{"formula": "Cu with Sr in solid solution (400 K)", "xc": "ML-r2SCAN", "free energy of solute segregation to grain boundaries [eV]": -2.00}
{"formula": "amorphous PbO-BaO-TeO2 (molar ratio 59:32:9)", "xc": "ML-r2SCAN+rVV10", "remark": "a learned potential made the glass", "Young's modulus of elasticity [GPa]": 30.2}
{"formula": "ZnGa2GeN4", "sg": "I-42m", "case": "Pd on the Ga site (PdGa)", "xc": "ML-DD-RSH-CAM", "remark": "further charges may be stable", "E(0/+1) - E_VBM [eV]": 1.22}
{"formula": "NaZn3Sn2", "sg": "P6mm", "case": "neutral vacant Zn site (VZn), under zinc-rich conditions", "xc": "ML-r2SCAN", "E_f [eV]": 0.09}
{"formula": "amorphous Se86Sb14", "xc": "ML-HSE06", "remark": "a learned potential made the glass", "predicted bandgap without tail states [eV]": 1.72}
{"formula": "Sr3Ca2Al5Cu20", "sg": "Ibam", "xc": "ML-r2SCAN", "B_0 [GPa]": 82}
{"formula": "Be0.6Ta0.4O1.6 on 4H-SiC", "xc": "ML-r2SCAN with hybrid band edges", "remark": "a learned potential made the glass; this method failed a lab check", "CBO (insulator minus the semiconductor) [eV]": 0.65}
{"formula": "Rb4Co2SbAl", "sg": "Amm2", "xc": "ML-r2SCAN+rVV10", "remark": "without LO-TO splitting", "highest Γ-point phonon frequency [1/cm]": 397}